Estimates, from a fitted model

# ML-estimated elastic stiffness constant C44 [GPa]; ML-estimated atomic volume [Å³/atom]; ML-estimated heat conductivity [W/(m K)]; ML-estimated Debye temperature [K]; ML-estimated shear modulus [GPa]
LiKSeO4: 16.4 15.48 1.6 312 15
LiWF4 (lithium tungsten fluoride): 25.5 11.85 2.4 306 26
Pd1.63Pt1.37 intermetallic: 83 14.85 64 261 60
Cs2SrHReCl7: 6.9 29.2 0.47 146 7.1
Ba7H12I2: 16.9 21.4 1.7 226 18
Sb4.12Te2.88Mo3: 69 23.1 3.2 273 57
Co0.2Ni0.8 intermetallic: 121 10.92 120 460 90
ZrMn2Si3: 109 13.78 5.5 571 110